Rough figures, taken from calculations and perturbed at random.

Estimated transition level ε(+/2+) measured from the VBM for a defect pair of Mg at the Zr position and N at the O position in baddeleyite (zirconia) (approximate DFT-HSE06): 1.84 eV.
Note on ZnO(101̄0) on top of HfO₂(001) (Pbca): valence-band offset (ZnO minus HfO₂) with approximate r²SCAN+rVV10 with HSE06 band edges is about 1.95 eV.
Within approximate DFT-HSE06, the transition level ε(+/2+) measured from the VBM for Cl at the C position in 3C-silicon carbide (F4̄3m, no. 216) comes to 1.4 eV.
Approximate r²SCAN+rVV10 with HSE06 band edges | c-BN(110) on top of Bi₂S₃(100) | conduction-band offset (BN minus Bi₂S₃) | about 3.2 eV
In the case of P diffusing interstitially in orthorhombic disilicon dinitride oxide (1- charge state), the migration barrier Em in the [0 0 1] direction from approximate DFT-r2SCAN is 1.65 eV.
Property: conduction-band offset (CsPbCl₃ minus SrBi₂Ta₂O₉); system: CsPbCl₃(100) on top of SrBi₂Ta₂O₉(100); approximate r²SCAN+rVV10 with HSE06 band edges value: about 0.2 eV.
